Estimated by a model fitted to DFT

Crystal & Functional & Remark & Ideal work of separation (W_sep) [J/m^2] \\
\hline
film of cubic SrHg(110) on tetragonal AgGaS2(103) & surrogate r2SCAN+rVV10 & this method failed a lab check: work of separation & 1.7 \\
Pm-3m TaIr3(100) on Fm-3m LiF(100) & surrogate r2SCAN+rVV10 & this method failed a lab check: work of separation & 1 \\
film of chalcopyrite MgGeP2(110) on A-Nd2O3(0001) & surrogate r2SCAN+rVV10 & - & 1 \\
film of hexagonal Ti(10-10) on tetragonal CoPt(100) & surrogate r2SCAN+rVV10 & - & 5.7 \\
I4/mcm Ta2B(001) on Im-3m Li(110) & surrogate r2SCAN+rVV10 & - & 2.3 \\
film of tetragonal FeNi(001) on orthorhombic SrSi6N8(110) & surrogate r2SCAN+rVV10 & this method failed a lab check: work of separation & 4 \\
film of FeB-type ZrGe(010) on tetragonal V8N(100) & surrogate r2SCAN+rVV10 & - & 4 \\
film of tetragonal TiGa3(101) on face-centered cubic Pb(111) & surrogate r2SCAN+rVV10 & - & 1.6 \\